The numbers that follow are not calculations or measurements: all are machine-learned estimates of what the specified method would give. Some random noise has been added.

Turning to the a-Al0.8Y0.2O1.5/Ge(100) heterointerface hosting boron on a host lattice site (remark: an idealized interface; a learned potential made the glass), the ML-estimated DFT (r2SCAN) interface segregation energy amounts to -1.4 eV.
Going by ML-estimated DFT (r2SCAN), the dopant segregation energy (positive if the dopant prefers the semiconductor interior to every interface site) for substitutional nitrogen on the Si site at the junction of HfH2 (relaxed from COD 2310961) and Si(100) (remark: an idealized interface) should be -2.99 eV.
According to ML-estimated hybrid DFT (HSE06), the pair binding energy for neutral pair from neutral constituents (positive if bound) for substitutional antimony on the oxygen site paired with substitutional fluorine on the oxygen site in tetragonal zirconium orthosilicate (I4$_1$/amd, tetragonal) equals 2.8 eV.
The ML-estimated hybrid DFT (HSE06) data give the association energy for neutral pair from neutral constituents (energy released on pairing) for Hf in an interstitial position next to a substitutional Cr dopant in diamond (carbon) as 7.2 eV.
Next is In(101) on tungsten carbide-structured TaN(10-10) with 8.9 atoms/nm² of nitrogen where the two meet (remark: this method has passed no lab check, and failed one on pairs that react), where ML-estimated r2SCAN+rVV10 puts the interfacial work of separation at 1.0 J/m².
